Estimates from a network trained on simulations for possibly hypothetical materials (not calculations)

formula; symmetry; functional; remark; result
film of a-La0.7Y0.3O1.29N0.14 on Si; -; ML-r²SCAN with hybrid band edges; "a learned potential made the glass; this method failed a lab check"; electron barrier height 1.34 eV
monoclinic La2AlGaN4; Pc, monoclinic; ML-DFT-r2SCAN; -; static dielectric constant 23.6